junction between Zn0.5Mg0.5S0.125Se0.875 and AlGaAs (Al fraction 0.375), pseudomorphic on GaP(001) / ML-HSE06 + SOC (remark: this method failed a lab check) / CBO (Al0.375Ga0.625As − Zn0.5Mg0.5S0.125Se0.875) 0.13 eV